Estimates, from a fitted model

For each compound: ML-estimated average atomic volume [Å³]; ML-estimated shear modulus [GPa]; ML-estimated temperature of fusion [K]
CsTmSF2O3 is 17.93, 16.2, 1100
Te4Mo2H4C6O5 is 17.01, 9.2, 680
MgTa6Sn6 is 20.3, 75, 1700
Gd4FeCoPb2O13 is 12.88, 59, 1700
Ca3Ir7Zn2 is 17.28, 61, 1700
HoTiNbBi2O9 is 13.05, 56, 1600
CsY2CuS4 is 24.1, 30.0, 1600
P-62c HfCo0.3Ni0.7Sn is 18.01, 73, 1600